These calculated values have been blurred a little, so none is exact.

For a system consisting of interstitial F (F_i) diffusion in orthorhombic NiSi (No. 62), the approximate r2SCAN meta-GGA ΔEm ([0 1 0] direction) is 1.04 eV.
Approximate r²SCAN+rVV10 with HSE06 band edges puts the conduction band discontinuity ΔEc (positive if higher in GeI2) for 1L-GeI2/1L-GaS at about 0.26 eV.
Based on approximate r²SCAN (Ansatz, on VASP's structure), the segregation energy relative to the bulk for substitutional P on Si site 3 of plane 3, with 4 Si nearest neighbors, in sample 2 of an amorphous Co0.50Si0.50 contact to Si is estimated at about -0.35 eV.
For the a-HfO2–crystalline CuZn interface, interfacial oxygen 7 nm⁻² (remark: a learned potential made the glass), the rigid work of separation expected from approximate r2SCAN meta-GGA is about 3.8 J/m2.
Approximate r²SCAN+rVV10 with HSE06 band edges conduction band discontinuity ΔEc (positive if higher in GaP) for CaGeN2 (001) with a GaP (100) overlayer: -0.4 eV.
This section concerns VPd2 on top of α-Ga2O3 (11-20) (remark: this method failed its lab check), whose electron barrier height in approximate r²SCAN with HSE06 band edges is about 1.36 eV.
The approximate HSE06 with spin–orbit coupling data give the conduction band discontinuity ΔEc (positive if higher in InP) for the junction between HgMgSe (Hg fraction 0.3125) and InP, pseudomorphic on InP(110) (remark: this method failed a lab check: barrier for electrons) as about 0.15 eV.
Result for the Au(La) alloy at 750 K, approximate r2SCAN meta-GGA level, free energy of solute segregation to grain boundaries: about -0.8 eV.
Going by approximate r2SCAN meta-GGA, the E(In site, bulk In0.5Ga0.5As) − E(main interface site) for Cd_Ga or Cd_In at the In0.5Ga0.5As/InP(001) interface (impurity sheet density 1.43×10¹⁴ cm⁻²) should be about 0.00 eV.
The entry for interstitial Mn (Mn_i) diffusion in 4H-SiC (No. 186, 1+ charge state) (remark: The lowest form's or the saddle's largest moves, in the smaller cell and then in HSE06, add up to over 0.8 Å, so HSE06's value is less sure; At the highest saddle the closed shell isn't the lowest electronic state; If the spin changes on the way, to 2 unpaired electrons, the barrier in r2SCAN in the smaller cell could be as low as 3.01 eV; If the spin changes on the way, to 4 unpaired electrons, the barrier in r2SCAN could be as low as 2.41 eV; If the spin changes on the way, to 4 unpaired electrons, the barrier in HSE06 could be as low as 2.28 eV) records the approximate r2SCAN meta-GGA energy barrier for migration within the (0 0 1) plane as 3.17 eV.
We consider Ti migration by the vacancy mechanism in Au (Fm-3m, fcc, on Au's site, paired with a vacancy of Au), for which the approximate r2SCAN meta-GGA vacancy formation energy is 0.48 eV.
Question: For S_Si at the GaP/Si(001) heterointerface (impurity sheet density 1.69×10¹⁴ cm⁻²), what is the interface segregation energy E_seg with respect to bulk Si in approximate r2SCAN meta-GGA? Answer: -0.34 eV.
For Ta migration by the interstitial mechanism in ZnO (P63mc, wurtzite, charge +3) (remark: In r2SCAN a form with the displaced host atom further from the guest, or the host further rearranged, lies up to 0.6 eV below the lowest compact form; In r2SCAN, at the highest saddle, a mostly filled level lies 0.18 eV above the host's conduction edge, so with that method's gap the defect may not hold this charge there), we find the approximate HSE06 hybrid DFT energy barrier for migration within the (0 0 1) plane to be about 1.3 eV.
